Values estimated by a neural network for known or invented materials (not simulated directly)

crystal  theory  remark  density ρ [g/cm3]
amorphous Te-Se-Ge-In (31 at.% Se, 20 at.% Ge and 6 at.% In, balance Te)  ML-r²SCAN+rVV10  a learned potential made the glass  5.08
amorphous Ga-Si-O (cation ratio Ga:Si = 84:16)  ML-r²SCAN+rVV10  a learned potential made the glass  4.65
amorphous Ge-Si-Te (38 at.% Si and 24 at.% Te, balance Ge)  ML-r²SCAN+rVV10  a learned potential made the glass  4.49
amorphous Ge26Hf37Te37  ML-r²SCAN+rVV10  a learned potential made the glass  8.73
amorphous tin indium hafnium zinc oxide (Sn0.57In0.21Hf0.12Zn0.1O1.795)  ML-r²SCAN+rVV10  a learned potential made the glass  6.96
amorphous La21.9Hf10.2Ta4.9Si3.7O32.7N26.7  ML-r²SCAN+rVV10  a learned potential made the glass  7.19
amorphous Sn-Se-Ge (26 at.% Se and 14 at.% Ge, balance Sn)  ML-r²SCAN+rVV10  a learned potential made the glass  5.71
amorphous Ni-Zr (23 at.% Zr, balance Ni)  ML-r2SCAN  a learned potential made the glass  8.46
amorphous Fe-W-Ti (20 at.% W and 16 at.% Ti, balance Fe)  ML-r2SCAN  a learned potential made the glass  9.95
amorphous Zr-Ni-P (31 at.% Ni and 23 at.% P, balance Zr)  ML-r2SCAN  a learned potential made the glass  6.77
amorphous Sb90Si10 oxide  ML-r²SCAN+rVV10  a learned potential made the glass  5.37
amorphous Y87Bi13 oxide  ML-r²SCAN+rVV10  a learned potential made the glass  5.69
amorphous Ag2SiSe2  ML-r²SCAN+rVV10  a learned potential made the glass  6.00
amorphous Al62Si25Y13 oxide  ML-r²SCAN+rVV10  a learned potential made the glass  3.24
amorphous Ca55P33W12  ML-r2SCAN  a learned potential made the glass  3.18
amorphous Fe-P-Nb (16 at.% P and 12 at.% Nb, balance Fe)  ML-r2SCAN  a learned potential made the glass  7.41
amorphous La-Ti-O (cation ratio La:Ti = 79:21)  ML-r²SCAN+rVV10  a learned potential made the glass  5.88
amorphous Si30.7Al10.2O23.6N35.4  ML-r²SCAN+rVV10  a learned potential made the glass  2.92
amorphous Se-Ge-As-Te (32 at.% Ge, 21 at.% As and 13 at.% Te, balance Se)  ML-r²SCAN+rVV10  a learned potential made the glass  4.76
amorphous Ni-W-B-P (27 at.% W, 18 at.% B and 9 at.% P, balance Ni)  ML-r2SCAN  a learned potential made the glass  11.93
amorphous ITZO (Sn:Zn:In = 41:41:18)  ML-r²SCAN+rVV10  a learned potential made the glass  6.38
amorphous Sb38Ga15Si13W34  ML-r²SCAN+rVV10  a learned potential made the glass  9.59
amorphous Te-S-W-Al (26 at.% S, 13 at.% W and 5 at.% Al, balance Te)  ML-r²SCAN+rVV10  a learned potential made the glass  5.26
amorphous Ni-Pt-P-H (33 at.% Pt, 11 at.% P and 7 at.% H, balance Ni)  ML-r2SCAN  a learned potential made the glass  13.21